Machine-learning estimates, not calculations

{"formula": "TaN (11-20) (P-62m)/tetragonal K2UO4 (001) stack", "xc": "surrogate r²SCAN+rVV10", "remark": "this method failed a lab check: work of separation", "W_sep [J/m^2]": 0.46}
{"formula": "P63/mmc Ti2GaC(0001) on P63mc BeO(0001)B", "xc": "surrogate r²SCAN+rVV10", "remark": "this method failed a lab check: work of separation", "W_sep [J/m^2]": 2.96}
{"formula": "P21/m TaS3(10-1) on I-42d SiO2(110)", "xc": "surrogate r²SCAN+rVV10", "remark": "this method failed a lab check: work of separation", "W_sep [J/m^2]": 0.47}
{"formula": "C49 ZrSi2 (010)/monoclinic Pd7Se2 (10-1) stack", "xc": "surrogate r²SCAN+rVV10", "W_sep [J/m^2]": 3.65}